Surrogate-model predictions

compound, theory, work of separation [J/m²]
Pm-3m TiIr3(110) on P-3m1 PtSe2(0001), surrogate r²SCAN+rVV10, 1.9
P6_3/mmc lanthanum fluoride selenide (10-10) on a Fm-3m rubidium hydride (100) substrate, surrogate r²SCAN+rVV10, 0.5
I-42d AgGaS2(110) on I4/m Ga2Te5(101), surrogate r²SCAN+rVV10, 0.8
Pm-3m MgAg(110) on a Pm-3m HoHg(110) substrate, surrogate r²SCAN+rVV10, 1.8